Estimated by a model fitted to DFT

With ML-estimated HSE06, we obtain for N on O's site next to interstitial Co in monoclinic HfO2 (remark: shallow levels aren't counted) a +7/+6 level, VBM-referenced of 0.44 eV.
Calculations on a nearest-neighbor pair of interstitial chlorine and substitutional aluminum on the silicon sublattice in 4H-SiC with estimated HSE06 (remark: shallow levels aren't counted) yield a 0/-2 thermodynamic level (from VBM) of 2.89 eV.
Calculations on the Fe_i-Si_i pair in Si-I with estimated HSE06 (remark: shallow levels aren't counted) yield a position of the +2/+1 level above the VBM of 0.15 eV.
Calculations on the Fe_Al-Si_Al complex in α-Al2O3 with surrogate HSE06 (remark: shallow levels aren't counted) yield a ε(-1/-2) − E_V of 7.15 eV.
Calculations on the F interstitial in the first coordination shell of the Sc-on-Si substitution in α-quartz SiO2 with surrogate HSE06 (remark: shallow levels aren't counted) yield a E(0/-1) − E_VBM of 2.11 eV.
Calculations on an extra O atom between lattice sites immediately neighbouring the V_P defect in zinc-blende InP with surrogate HSE06 (remark: shallow levels aren't counted) yield a +3/+1 charge-state transition energy above the VBM of 0.06 eV.
With surrogate HSE06, we obtain for a nearest-neighbor pair of a Li_i interstitial and a Cl atom occupying a Ge site in germanium (remark: shallow levels aren't counted) a transition level above valence band (+2/+1) of 0.27 eV.